Estimates for ideal, clean interfaces

We ran estimated r2SCAN+rVV10 on cubic LaZn(110) with a cubic Ir3Ge7(110) overlayer and found that its work of separation (WoS) is 2.71 J m⁻².
We ran estimated r2SCAN+rVV10 on monoclinic HfTe3(001) with a cubic Ti3AlN(111) overlayer and found that its work of separation (WoS) is 1.74 J m⁻².
We ran estimated r2SCAN+rVV10 on orthorhombic CaPtO3(010) with a rhombohedral TlBiS2(10-14) overlayer and found that its work of separation (WoS) is 1.27 J m⁻².
We ran estimated r2SCAN+rVV10 on Cc Cu2SnS3(010) on Cmm2 V2MoO8(010) and found that its work of separation (WoS) is 0.74 J m⁻².
We ran estimated r2SCAN+rVV10 on cubic LaPt2(100) with a hexagonal LaGa2(10-11) overlayer and found that its work of separation (WoS) is 2.41 J m⁻².
When cubic CuBr(110) with a tetragonal Nb4O5(100) overlayer is calculated with estimated r2SCAN+rVV10 (remark: this method failed a lab check: work of separation), the work of separation (WoS) is 1.75 J m⁻².
When SiO2(001) [P4_12_12] with a hexagonal ZrNi3(10-11) overlayer is calculated with estimated r2SCAN+rVV10 (remark: this method failed a lab check: work of separation), the work of separation (WoS) is 2.74 J m⁻².
When hexagonal NbB2(0001) with a cubic Ta(110) overlayer is calculated with estimated r2SCAN+rVV10, the work of separation (WoS) is 6.5 J m⁻².
When cubic K2S(111) with a hexagonal Ru(10-11) overlayer is calculated with estimated r2SCAN+rVV10 (remark: this method failed a lab check: work of separation), the work of separation (WoS) is 0.72 J m⁻².
We ran estimated r2SCAN+rVV10 on tetragonal ZnIn2Te4(001) with a cubic GeTe(110) overlayer and found that its work of separation (WoS) is 0.42 J m⁻².
When cubic Li2Te(111) with a cubic Ge(100) overlayer is calculated with estimated r2SCAN+rVV10, the work of separation (WoS) is 0.53 J m⁻².
When orthorhombic Ta3N5(001) with a cubic YSe(100) overlayer is calculated with estimated r2SCAN+rVV10 (remark: this method failed a lab check: work of separation), the work of separation (WoS) is 1.55 J m⁻².
We ran estimated r2SCAN+rVV10 on Cmcm NiB(110) on P63/mmc WSe2(0001) (remark: this method failed a lab check: work of separation) and found that its work of separation (WoS) is 0.95 J m⁻².
When hexagonal WC(10-10) with a cubic CuAu3(110) overlayer is calculated with estimated r2SCAN+rVV10, the work of separation (WoS) is 2.86 J m⁻².
When trigonal La2O2S(0001) with a cubic ZnAl2S4(111) overlayer is calculated with estimated r2SCAN+rVV10, the work of separation (WoS) is 1.33 J m⁻².
When monoclinic Ba3As14(010) with an orthorhombic SrGd2O4(001) overlayer is calculated with estimated r2SCAN+rVV10, the work of separation (WoS) is 0.77 J m⁻².